# Values estimated by a neural network for possibly hypothetical materials

## amorphous aluminum-carbon-hydrogen (57 at.% Al, 34 at.% C and 9 at.% H, 2.341 g/cm3)
ML-r2SCAN+rVV10 results
remark: a learned potential made the glass
per-atom formation energy: 0.09 eV per atom

## PtCoO$_2$/GaSb(110)
ML-r²SCAN results
interfacial energy: -1.74 J/m²

## Sc4GaPSe2 (P2/m), Sc and Ga on each other's sites, charge: 0
ML-r2SCAN+rVV10 results
E$_f$ (close antisite pair): 3.67 eV

## Ir alloyed with Cd (T = 500 K)
ML-r²SCAN results
GB segregation free energy: -0.83 eV